Machine-learning estimates for possibly hypothetical materials (not first-principles results)

ML-r2SCAN run on monoclinic W3Os3V4Nb2 [C2/m] finished: plasma frequency = 4.70 eV
ML-r2SCAN run on TiTaCrIr [F-43m] finished: plasma frequency = 2.98 eV
ML-r2SCAN run on orthorhombic Cu2Pd8V [Cmme] finished: plasma frequency = 3.34 eV
ML-r2SCAN run on orthorhombic Ge4Mn3Fe [Pmmm] finished: plasma frequency = 3.80 eV
ML-r2SCAN run on tetragonal MgSr8Ba2 [P4/mmm] finished: plasma frequency = 1.68 eV
ML-r²SCAN, from the Fermi surface run on orthorhombic OsNi2Re3 [Pmma] finished: average plasma frequency = 4.17 eV
ML-r2SCAN run on tetragonal Pd6ZrTe [P4/mmm] finished: plasma frequency = 3.55 eV
ML-r2SCAN run on cubic PdTi2Sb [F-43m] finished: plasma frequency = 2.19 eV
ML-r2SCAN run on tetragonal GaRh4Ti5 [P4/mmm] finished: plasma frequency = 3.83 eV
ML-r2SCAN run on hexagonal PtNi3Co3 [P6_3/m] finished: plasma frequency = 5.04 eV
ML-r2SCAN run on monoclinic Al3Mo2V4 [C2/m] finished: plasma frequency = 2.37 eV
ML-r2SCAN run on orthorhombic PdNbCO [Cmcm] finished: plasma frequency = 3.77 eV